Output of a DFT surrogate for real and hypothetical materials

## Si-Al-O-N glass (cation ratio Si:Al = 60:40, N/(N+O) = 0.25)
ML-r²SCAN results
remark: a learned potential made the glass
static dielectric constant: 6.69

## sodium yttrium selenide NaY₃Se₄ (Cmmm, No. 65), (201) slab
ML-r²SCAN+rVV10 results
work function: 2.58 eV

## GeTa₂O₇ (P4₂/mmc, No. 131)
ML-r²SCAN+rVV10 results
remark: without LO-TO splitting
highest zone-center phonon frequency: 967 cm⁻¹

## CuFe₂PrNa₄O₈ (P1̄, No. 2)
ML-r²SCAN+U results
mean electron effective mass: 2.8 electron masses

## Hf₂Ga₃/CdZnTe₂(001) Schottky junction
ML-r²SCAN with HSE06 band edges results
remark: this method failed a lab check
electron barrier: 0.78 eV

## cubic GaSb(100) with a tetragonal CoPt(001) overlayer
ML-r²SCAN+rVV10 results
remark: this method failed a lab check
work of separation: 2.86 J/m²

## Zn₆Ta₃Sc₂Th₃C₂ (P3̄m1, No. 164)
ML-r²SCAN results
shear modulus: 58 GPa

## scandium tin oxide Sc₂SnO₅ (Cm, No. 8), (010) slab, from the bulk band edges
ML-r²SCAN results
ionization potential: 6.48 eV

## Hg₂Co₅ZnAl₁₀Mn₄Y₈ (Pmmm, No. 47)
ML-r²SCAN results
formation energy: -0.41 eV per atom

## CuSbS₃ (P2₁/c, No. 14), neutral V(S), S-rich
ML-r²SCAN results
formation energy: 0.58 eV

## praseodymium cobalt titanium oxide Pr₂CoTiO₆ (P2₁/c, No. 14)
ML-r²SCAN+U and HSE06 results
electronic permittivity: 4.81

## C₁₀H₁₂ClNO₃S (P1̄, No. 2)
ML-r²SCAN+rVV10 results
mean electron effective mass: 7.4 electron masses

## TaNi₂Ga/Si(100) Schottky junction
ML-r²SCAN with HSE06 band edges results
remark: this method failed a lab check
electron barrier: 0.47 eV

## CdRa₂B₆O₁₂(011̄5) (R3̄, No. 148), from the bulk band edges
ML-r²SCAN results
ionization potential: 6.57 eV

## Si–As–Te–Se glass (14 at.% Si, 9 at.% As, 22 at.% Te and 55 at.% Se)
ML-r²SCAN with HSE06's shift results
remark: a learned potential made the glass; this method failed a lab check
predicted Tauc gap: 1.23 eV

## NiCo2S4 (P4122)
ML-r²SCAN results
shear modulus: 57 GPa

## amorphous SiO₂/HfO₂ with a mixed-oxide dipole layer (50% Ce, 50% Mo)
ML-r²SCAN results
remark: a learned potential made the glass; this method failed a lab check; the HfO2 is largely crystalline
threshold shift: -0.477 V

## Mg2NiNb2O8 (C2/c)
ML-r²SCAN results
bulk modulus: 156 GPa

## LaYPd6 (Fm-3m)
ML-r²SCAN results
formation energy: -0.83 eV per atom

## C₁₅H₁₈In₄ (P1̄, No. 2)
ML-HSE results
predicted band gap: 3.02 eV

## Si-Ta-Y-O-N glass (cation ratio Si:Ta:Y = 64:18:18, N/(N+O) = 0.36)
ML-r²SCAN results
remark: a learned potential made the glass
formation energy: -2.32 eV/atom

## Pt₃Pd₃Ni₂In₂Tl₂ (C2/m, No. 12)
ML-r²SCAN results
shear modulus: 36.6 GPa

## beryllium gallium telluride BeGa₂Te₄ (P2₁/c, No. 14), Te(Ga)
ML-r²SCAN with HSE06 band edges results
remark: further charges may be stable
transition level above valence band (+1/0): 0.48 eV

## calcium lanthanum germanide Ca₆La₉Ge₂₀ (F222, No. 22)
ML-r²SCAN results
plasma frequency: 1.66 eV